{"formula": "Np₂HfNd₂O₉", "sg": "Fd3̄m", "xc": "ML-r2SCAN+U", "electron effective mass m* [m0]": 5}
{"formula": "AlNiAgF₆", "sg": "P3̄1c", "xc": "ML-r2SCAN+U", "electron effective mass m* [m0]": 0.6}
{"formula": "CdSr₄O₅", "sg": "R3̄m", "xc": "ML-DFT (r2SCAN)", "electron effective mass m* [m0]": 0.4}
{"formula": "HgTl₃Rb₃Cl₈", "sg": "R3̄m", "xc": "ML-r2SCAN+U+rVV10", "electron effective mass m* [m0]": 0.8}
{"formula": "C₆H₃Br₃N₂", "sg": "Pca2₁", "xc": "ML-r2SCAN+rVV10", "electron effective mass m* [m0]": 5}
{"formula": "SnCaSr₂BaSeS₄", "sg": "Pmn2₁", "xc": "ML-r2SCAN+rVV10", "electron effective mass m* [m0]": 0.4}
{"formula": "NdS₂", "sg": "P2₁/c", "xc": "ML-r2SCAN+rVV10, without spin-orbit coupling, over all directions", "electron effective mass m* [m0]": 0.4}
{"formula": "Ga₄RbKCsFrCl₁₆", "sg": "R3̄", "xc": "ML-r2SCAN+rVV10", "electron effective mass m* [m0]": 0.6}
{"formula": "KNa2AcSb2", "sg": "P-3m1", "xc": "ML-r2SCAN+rVV10", "electron effective mass m* [m0]": 0.5}
{"formula": "ZnMg₃Se₂S₆", "sg": "P1̄", "xc": "ML-DFT (r2SCAN)", "electron effective mass m* [m0]": 0.5}
{"formula": "Al2UO7", "sg": "P-1", "xc": "ML-DFT (r2SCAN)", "electron effective mass m* [m0]": 24}
{"formula": "Mo₄In₃O₁₆F", "sg": "P1̄", "xc": "ML-DFT (r2SCAN)", "electron effective mass m* [m0]": 5}
{"formula": "AgCaAs", "sg": "P4/nmm", "xc": "ML-DFT (r2SCAN)", "electron effective mass m* [m0]": 0.11}
{"formula": "Y8Ta7In7CuO44", "sg": "P-31c", "xc": "ML-r2SCAN+U", "electron effective mass m* [m0]": 8}
{"formula": "Tl₂SnP₂O₈", "sg": "P3̄", "xc": "ML-r2SCAN+U", "electron effective mass m* [m0]": 0.9}
{"formula": "Zr₇GdO₁₅F", "sg": "P1", "xc": "ML-DFT (r2SCAN)", "electron effective mass m* [m0]": 7}
{"formula": "Co₂As₂O₇", "sg": "C2/c", "xc": "ML-DFT (r2SCAN)", "electron effective mass m* [m0]": 0.4}
{"formula": "RbInI3", "sg": "P-1", "xc": "ML-r2SCAN+rVV10", "electron effective mass m* [m0]": 1.0}
{"formula": "MgKO₃", "sg": "R3m", "xc": "ML-DFT (r2SCAN)", "electron effective mass m* [m0]": 1.5}
{"formula": "Ac6PtI10", "sg": "P-1", "xc": "ML-r2SCAN+rVV10", "electron effective mass m* [m0]": 1.2}
{"formula": "CrSbPb₆O₁₂", "sg": "I4̄3m", "xc": "ML-DFT (r2SCAN)", "electron effective mass m* [m0]": 1.8}
{"formula": "Mn₆CaO₁₁", "sg": "Cc", "xc": "ML-r2SCAN+U", "electron effective mass m* [m0]": 2.6}
{"formula": "WPbTe₂O₈", "sg": "C2/m", "xc": "ML-r2SCAN+rVV10", "electron effective mass m* [m0]": 1.4}
{"formula": "K2Y9BTe3N2O22", "sg": "P-1", "xc": "ML-DFT (r2SCAN)", "electron effective mass m* [m0]": 1.9}